Machine-learning estimates, not calculations

monoclinic ZrO2 [P21/c], W at a Zr site next to a Cl_i interstitial by surrogate HSE06 -> binding energy with the Fermi level at the host's own trapped hole's level -0.48 eV
α-Al2O3, Sn on the Al sublattice paired with interstitial O at nearest-neighbour distance by estimated HSE06 -> fixed-charge binding energy for Sn_Al(+1) + O_i(-2) → Sn_Al–O_i(-1) 1.35 eV
bulk 2H-WS2, N_S-Ti_W pair by surrogate HSE06 -> binding energy with the Fermi level at mid-gap -0.31 eV
monoclinic HfO2, one Ti atom in place of a host Hf atom and the Be_Hf substitutional defect on neighbouring sites by estimated HSE06 -> binding energy of the -4 complex -0.53 eV
C [Fd-3m], Sn on C's site next to interstitial Na by ML-HSE06 -> binding energy of the neutral pair 0.03 eV
MgO [Fm-3m], nearest-neighbor pair of a Fe_i interstitial and sodium on the magnesium site by ML-estimated HSE06 -> binding energy (positive if they attract) (Na_Mg(-1) + Fe_i(+3) → Na_Mg–Fe_i(+2)) 1.59 eV
zinc-blende ZnS, C substituting for S adjacent to the P_Zn substitutional defect by ML-estimated HSE06 -> binding energy (Fermi level at the valence band's top) 0.38 eV
4H-silicon carbide, vanadium substitutional on silicon adjacent to a fluorine substitutional on silicon by surrogate HSE06 hybrid DFT -> complex binding energy (energy cost of separating the pair) for neutral defects 1.15 eV